# Properties predicted by machine learning for real and hypothetical materials (not simulated directly)

CsCeSn<sub>2</sub>Ge<sub>2</sub>Te<sub>6</sub> (space group I4<sub>1</sub>/a) by ML-hybrid DFT (HSE06) => predicted minimum direct energy gap 1.42 eV
Rb<sub>5</sub>Zn<sub>3</sub>Hg<sub>2</sub>As<sub>5</sub> (space group P1) by ML-hybrid DFT (HSE06) => predicted minimum direct energy gap 1.16 eV